Output of a DFT surrogate for known or invented materials:

crystal	system	functional	solution energy referenced to the solute's elemental chemical potential [eV]
β-calcium	single aluminum impurity atom	ML-r2SCAN	0.03